At the ML-r2SCAN+rVV10 level, KBa3BiTe2 in P-4b2 (remark: without LO-TO splitting) shows an ω_max(Γ) of 128 cm⁻¹.
At the ML-r2SCAN+U level, V₂LaKO₆ in #5 (remark: without LO-TO splitting) shows an ω_max(Γ) of 766 cm⁻¹.
At the ML-r2SCAN level, SnZn₄Mg₇O₁₂ in #156 (remark: without LO-TO splitting) shows an ω_max(Γ) of 641 cm⁻¹.
At the ML-r2SCAN+rVV10 level, YFrSe₂ in #166 (remark: without LO-TO splitting) shows an ω_max(Γ) of 197 cm⁻¹.
According to ML-PBEsol+U, Li2V(PO4)F2 in Pna21 (remark: without LO-TO splitting) has an ω_max(Γ) of 1108 cm⁻¹.
According to ML-r2SCAN, Hf₃LaN₄ in #194 (remark: without LO-TO splitting) has an ω_max(Γ) of 578 cm⁻¹.
At the ML-r2SCANh level, ordered Al₀.₅In₀.₄₃₇₅Ga₀.₀₆₂₅As₀.₂₅P₀.₇₅ in #4 (remark: without LO-TO splitting) shows an ω_max(Γ) of 427 cm⁻¹.
At the ML-r2SCAN level, GeW₂S₆ in #6 (remark: without LO-TO splitting) shows an ω_max(Γ) of 453 cm⁻¹.
At the ML-r2SCANh level, IrMoBa₂Cs₄O₉ in #2 (remark: without LO-TO splitting) shows an ω_max(Γ) of 779 cm⁻¹.
At the ML-r2SCAN+U level, WYO₄ in #2 (remark: without LO-TO splitting) shows an ω_max(Γ) of 842 cm⁻¹.
At the ML-r2SCAN level, Gd3Y13Re2HgO32 in C2 (remark: without LO-TO splitting) shows an ω_max(Γ) of 737 cm⁻¹.
At the ML-r2SCAN+U level, CuAl2O4 in C2/m (remark: without LO-TO splitting) shows an ω_max(Γ) of 815 cm⁻¹.
At the ML-r2SCAN level, NaCa₂O₃ in #2 (remark: without LO-TO splitting) shows an ω_max(Γ) of 629 cm⁻¹.
At the ML-r2SCAN level, SnZnAsP in #9 (remark: without LO-TO splitting) shows an ω_max(Γ) of 334 cm⁻¹.
At the ML-r2SCAN level, ZnHfF6 in P-1 (remark: without LO-TO splitting) shows an ω_max(Γ) of 638 cm⁻¹.
At the ML-r2SCAN level, Ti₂ON₂ in #12 (remark: without LO-TO splitting) shows an ω_max(Γ) of 792 cm⁻¹.
At the ML-r2SCAN level, PdMgCaH₄ in #198 (remark: without LO-TO splitting) shows an ω_max(Γ) of 1709 cm⁻¹.
According to ML-r2SCAN, Ga₃Ta₁₂La₄Si₄ in #143 (remark: without LO-TO splitting) has an ω_max(Γ) of 348 cm⁻¹.
According to ML-PBEsol+U, IrGaCa₂O₆ in #12 (remark: without LO-TO splitting) has an ω_max(Γ) of 760 cm⁻¹.
At the ML-r2SCAN level, AcO₃H₃ in #176 (remark: without LO-TO splitting) shows an ω_max(Γ) of 3775 cm⁻¹.
At the ML-r2SCAN+rVV10 level, MnCsS4 in C2/m (remark: without LO-TO splitting) shows an ω_max(Γ) of 486 cm⁻¹.
According to ML-r2SCANh, Bi₃Al₂Y₄Sb₃ in #1 (remark: without LO-TO splitting) has an ω_max(Γ) of 277 cm⁻¹.
According to ML-r2SCAN, Sc3Co4AuO8 in P212121 (remark: without LO-TO splitting) has an ω_max(Γ) of 681 cm⁻¹.
At the ML-r2SCAN level, Rb8Na4Te3N6O6 in P-1 (remark: without LO-TO splitting) shows an ω_max(Γ) of 1414 cm⁻¹.
According to ML-r2SCAN+U, NbMnLaBaO₆ in #7 (remark: without LO-TO splitting) has an ω_max(Γ) of 741 cm⁻¹.
At the ML-r2SCAN level, ZrHfCN in #160 (remark: without LO-TO splitting) shows an ω_max(Γ) of 624 cm⁻¹.
According to ML-r2SCAN0, PbCs₂F₆ in #164 (remark: without LO-TO splitting) has an ω_max(Γ) of 531 cm⁻¹.
According to ML-r2SCAN+rVV10, MnSn4Te5 in R-3m (remark: without LO-TO splitting) has an ω_max(Γ) of 147 cm⁻¹.
At the ML-HSE06 level, Bi2MgTiO6 in P21/c (remark: without LO-TO splitting) shows an ω_max(Γ) of 683 cm⁻¹.
According to ML-r2SCAN+rVV10, ordered Mg₀.₀₆₂₅Cd₀.₆₈₇₅Zn₀.₂₅S in #121 (remark: without LO-TO splitting) has an ω_max(Γ) of 343 cm⁻¹.
According to ML-r2SCAN, Ba3IrO6 in P21/c (remark: without LO-TO splitting) has an ω_max(Γ) of 708 cm⁻¹.
At the ML-r2SCAN level, ScAsO3 in R3c (remark: without LO-TO splitting) shows an ω_max(Γ) of 761 cm⁻¹.